crystal & functional & remark & n-SBH [eV] \\
\hline
TiC(100) contact to ML PtS2 & ML-r2SCAN+rVV10 with HSE06 band edges & this method failed a lab check & 0.72 \\
monolayer ZrNCl on Cu(110) & ML-r2SCAN+rVV10 with HSE06 band edges & this method failed a lab check & 0.05 \\
Pb(100) contact to ML BiOCl & ML-r2SCAN+rVV10 with HSE06 band edges & this method failed a lab check & -0.30 \\
Pt(100) contact to ML antimonene & ML-r2SCAN+rVV10 with HSE06 band edges & this method failed a lab check & 0.99 \\